Estimated by a model fitted to DFT

{"formula": "P4₁32 Ta₃Al₂C(110)/P-6m2 MoC(11-20) stack", "xc": "estimated r²SCAN+rVV10", "work of separation (WoS) [J/m²]": 4.2}
{"formula": "P2₁/m HfTe₃(001)/P-42m AgIn₅Se₈(001) stack", "xc": "estimated r²SCAN+rVV10", "remark": "this method failed a lab check: work of separation", "work of separation (WoS) [J/m²]": 0.3}
{"formula": "P6/mmm LaGa₂(10-11)/R-3m Ge₄As₂Te₇(0001) stack", "xc": "estimated r²SCAN+rVV10", "remark": "this method failed a lab check: work of separation", "work of separation (WoS) [J/m²]": 0.9}
{"formula": "Ca(111) on orthorhombic perovskite-structured SrSnO₃(001)", "xc": "estimated r²SCAN+rVV10", "remark": "this method failed a lab check: a work of adhesion's change between two substrates", "interfacial cleavage energy [J/m²]": 3.3}
{"formula": "P63/mmc Ti2GaC(0001) on Pm-3m TmTl(111)", "xc": "estimated r²SCAN+rVV10", "work of separation (WoS) [J/m²]": 3}
{"formula": "Pm-3m LaCd(100) on I4/mmm TiGa3(112)", "xc": "estimated r²SCAN+rVV10", "work of separation (WoS) [J/m²]": 2.4}
{"formula": "P-6m2 ZrTe(11-20)/Cmcm BaZnOS(001) stack", "xc": "estimated r²SCAN+rVV10", "remark": "this method failed a lab check: work of separation", "work of separation (WoS) [J/m²]": 0.8}
{"formula": "P2₁3 PtAl(100)/Fd-3m LaRu₂(100) stack", "xc": "estimated r²SCAN+rVV10", "work of separation (WoS) [J/m²]": 3}
{"formula": "R-3m KNdS₂(0001)/P-3m1 Nd₂O₂Se(0001) stack", "xc": "estimated r²SCAN+rVV10", "work of separation (WoS) [J/m²]": 0.4}
{"formula": "Fm-3m LaS(100) on Pm-3m Ba3SnO(100)", "xc": "estimated r²SCAN+rVV10", "work of separation (WoS) [J/m²]": 0.9}
{"formula": "Fm-3m CoSi₂(110)/Pm-3m TmTl(110) stack", "xc": "estimated r²SCAN+rVV10", "work of separation (WoS) [J/m²]": 3}
{"formula": "Fm-3m VH₂(111)/C2/m MnPS₃(001) stack", "xc": "estimated r²SCAN+rVV10", "remark": "this method failed a lab check: work of separation", "work of separation (WoS) [J/m²]": 0.4}
{"formula": "Cd(0001) on TiO₂(100) (rutile type)", "xc": "estimated r²SCAN+rVV10", "remark": "this method failed a lab check: a work of adhesion's change between two substrates", "interfacial cleavage energy [J/m²]": 0.5}
{"formula": "Fd-3m Pd₁₃Te₃(100)/Pm-3m NbO(100) stack", "xc": "estimated r²SCAN+rVV10", "work of separation (WoS) [J/m²]": 3.6}
{"formula": "Fm-3m PtSn₂(110)/Pm-3n V₃Si(100) stack", "xc": "estimated r²SCAN+rVV10", "work of separation (WoS) [J/m²]": 2.5}
{"formula": "Fm-3m Ag(111)/Cmcm ZrSi₂(001) stack", "xc": "estimated r²SCAN+rVV10", "work of separation (WoS) [J/m²]": 2}